Estimated by a model fitted to DFT

With surrogate HSE06 hybrid DFT, we obtain for a complex of a Sc dopant on a Si site and Co at an interstitial site in 4H-carborundum a pair binding energy for $\mathrm{Sc_{Si}}$′ + $\mathrm{Co_{i}}^{×}$ -> ($\mathrm{Sc_{Si}}$-$\mathrm{Co_{i}}$)′ (positive means attraction) of 0.58 eV.